| formula | method | remark | Ec(BaHf₀.₅Sn₀.₅O₃) - Ec(KNbO₃) [eV] |
|---|---|---|---|
| KNbO₃/BaHf₀.₅Sn₀.₅O₃ heterojunction, strained to LaInO₃ (001) | an ML model of a dielectric-dependent hybrid with spin–orbit coupling | this method failed a lab check | 3.44 |